{"compound": "LaSe/4H-SiC(0001) metal-semiconductor junction", "method": "ML-r²SCAN", "interface energy [J/m²]": 2.10}
{"compound": "YSb/Si(111) metal-semiconductor junction, with Ge segregation", "method": "ML-r²SCAN", "interface energy [J/m²]": 0.64}
{"compound": "CoSi2/Ga2AsP(110) metal-semiconductor junction", "method": "ML-r²SCAN", "interface energy [J/m²]": 1.46}
{"compound": "Mo3P on SiGe(110)", "method": "ML-r²SCAN", "interface energy [J/m²]": 1.06}
{"compound": "Rh3Se8/GaN(000-1) metal-semiconductor junction", "method": "ML-r²SCAN", "interface energy [J/m²]": 1.59}
{"compound": "Tm on α-Ga2O3(0001)", "method": "ML-r²SCAN", "interface energy [J/m²]": -7.09}
{"compound": "AuCu3/BAs(001) metal-semiconductor junction", "method": "ML-r²SCAN", "interface energy [J/m²]": 0.95}
{"compound": "TiB2/6H-SiC(0001) metal-semiconductor junction", "method": "ML-r²SCAN", "interface energy [J/m²]": 1.50}
{"compound": "Fe on GaP(001)", "method": "ML-r²SCAN", "interface energy [J/m²]": 3.24}
{"compound": "ZrAg/GaP(001) metal-semiconductor junction", "method": "ML-r²SCAN", "interface energy [J/m²]": -0.86}
{"compound": "NbO/O-terminated diamond(001) metal-semiconductor junction", "method": "ML-r²SCAN", "interface energy [J/m²]": -5.65}
{"compound": "RhSi/AlGaN2(0001) metal-semiconductor junction", "method": "ML-r²SCAN", "interface energy [J/m²]": 1.57}